Rough figures, taken from calculations and perturbed at random

tetragonal zirconium(IV) oxide (space group #137), Cl diffusing interstitially, charge state +1 by approximate r²SCAN (remark: r2SCAN's barrier changed by -1.27 eV from the smaller supercell to the larger, so it may not be converged in the cell's size; With this defect the whole of the smaller supercell can distort from the tetragonal structure, and fall in r2SCAN by 1.2 eV) -> E_mig within the (0 0 1) plane 0.86 eV